ML-r²SCAN gives La5V14Al12 (space group Pm) a color coordinate L* of 78.8. ML-r²SCAN predicts that Mg₂Nb₃Pt₃ (space group P6₃/mcm) has a color coordinate L* of 81.7. ML-r²SCAN gives Zr₂Sc₃Ta₄Nb₅Ru₆ (space group Cmmm) a color coordinate L* of 80.8. ML-r2SCAN+rVV10 gives La₄Bi₂SbSe (space group P2/m) a color coordinate L* of 65.8. ML-r²SCAN predicts that Ag₆Zn₃Al (space group P2₁/m) has a color coordinate L* of 85.3. ML-r²SCAN gives YSc₃In₂N₅ (space group Pmmm) a color coordinate L* of 58.3. ML-r²SCAN predicts that Sr2Li4SiSb3 (space group P-4m2) has a color coordinate L* of 59.5. ML-r²SCAN predicts that CaYAu₃ (space group Cmcm) has a color coordinate L* of 78.5.